Estimates for ideal, clean interfaces

{"formula": "P63/mmc Ta2GaC(0001) on P4/nmm PbBrF(001)", "xc": "ML-predicted r²SCAN+rVV10", "remark": "this method failed a lab check: work of separation", "work of separation W_sep [J m-2]": 1.09}
{"formula": "YSi(010)–Pb(111) interface", "xc": "ML-predicted r²SCAN+rVV10", "remark": "this method has passed no lab check, and failed one on pairs that react", "work of separation W_sep [J m-2]": 1.35}